Estimates, from a fitted model

Columns: ML-estimated volume per atom [Å³ per atom]; ML-estimated highest phonon frequency ω_max [cm⁻¹]
Nb$_{2}$Gd$_{2}$Si$_{2}$N 17.9, 536
BaK$_{2}$Br$_{2}$Cl$_{2}$O$_{4}$ 24, 773
Bi$_{5}$RuH$_{13}$O$_{2}$Cl$_{2}$ 15.1, 2288
Y$_{3}$KBa$_{4}$O 46, 218
HfCaF$_{6}$ 18.4, 629
Ag$_{3}$BO$_{2}$ 14.0, 1153
NPH9Zr6I3 15.3, 1439
I4/mmm Ce0.3La0.7Fe11V 13.7, 357